Au2SnTiS4O16 [Cc, No. 9] was studied in ML-r²SCAN+U, where its m_h equals 13 m₀.
Within ML-r²SCAN+rVV10, amorphous Al65Hf14Fe11In10 oxide (remark: a learned potential made the glass) is found to have a Young modulus of 146 GPa.
Within ML-r²SCAN+rVV10 with HSE06 band edges, SrO(100) deposited on Mg2Sn(111) is found to have a valence band offset of SrO with respect to Mg2Sn of -3.9 eV.
Within ML-r²SCAN, amorphous Ta0.51Ni0.43Al0.06 alloy (remark: a learned potential made the glass) is found to have a ρ of 13.5 g/cm³.
Within ML-r²SCAN, the (101) surface of ZrGa2 [I4/mmm] is found to have a WF of 4.4 eV.
Within ML-r²SCAN, Ta4Sc2Te4O21 [Pc, No. 7] is found to have a m_h of 5 m₀.
Within ML-r²SCAN, Ta12WSn3 [Pmmm] is found to have a plasma frequency of 2.7 eV.
a (110)-oriented Ir2Cr surface [Immm, No. 71] was studied in ML-r²SCAN, where its E_ad of O using r²SCAN equals -0.5 eV.